Surrogate-model predictions

estimated HSE06 predicts that a single Cd atom replacing Hf immediately neighbouring Mn at a site normally held by Hf in monoclinic HfO2 (remark: shallow levels aren't counted) has a depth of the -3/-4 level below the CBM of 2.31 eV.